Values estimated by a neural network for known or invented materials (not first-principles results)

We ran ML-r2SCAN meta-GGA on the a-SiO$_2$/a-HfO$_2$ interface with W–P oxide interlayer (cation ratio 75:25) (remark: a learned potential made the glass; this method failed a lab check; the HfO2 is largely crystalline) and found that its V$_t$ shift is -0.269 V.

When the (20$\bar{2}$1) facet of BPd$_4$Y [P6/mmm] is calculated with ML-r2SCAN meta-GGA, the surface energy is 1.55 J/m2.

When Pd$_5$Sc$_2$Zn$_4$ [Pm] is calculated with ML-r2SCAN meta-GGA, the E$_{form}$ is -0.68 eV/atom.

When the (210) facet of GaLiRh$_2$ [Fm$\bar{3}$m] is calculated with ML-r2SCAN meta-GGA, the surface energy is 1.90 J/m2.

We ran ML-r2SCAN meta-GGA on a dilute Mg impurity in ruthenium [P6$_3$/mmc] and found that its enthalpy of solution from the pure element is 0.97 eV.

When C11H9N5OS [P-1] is calculated with ML-r2SCAN+rVV10, the electron band mass is 6.2 mₑ.

When non-crystalline silicon-selenium (23 at.% Si and 77 at.% Se) is calculated with ML-r2SCAN+rVV10 (remark: a learned potential made the glass), the Young's modulus of elasticity is 11.3 GPa.

We ran an ML model of a dielectric-dependent hybrid + SOC on the SrZrO$_3$/Ba$_{0.5}$Sr$_{0.5}$TiO$_3$ interface on NdScO$_3$(001) (remark: this method failed a lab check) and found that its VBM of the first layer relative to the second layer is -0.91 eV.

We ran ML-r2SCAN meta-GGA on the (02-21) surface of Ru12Ag6In [R-3] and found that its surface energy is 1.61 J/m2.

When the (12$\bar{3}$0) facet of Cs$_2$Ge$_3$O$_9$Sn [P6$_3$/m] is calculated with ML-r2SCAN+rVV10, the surface energy is 1.07 J/m2.

We ran ML-r2SCAN meta-GGA on the (111) facet of As$_3$Bi$_3$La$_8$ [C2] and found that its energy of sulfur adsorption with the regularized-restored SCAN (r²SCAN) functional is -3.73 eV.

We ran ML-HSE06 + SOC on the GaAsP (P fraction 0.125)/AlAsP (P fraction 0.75) interface on AlP$_{0.875}$Sb$_{0.125}$(001) (remark: this method failed a lab check) and found that its CBM of the second layer relative to the first layer is -0.44 eV.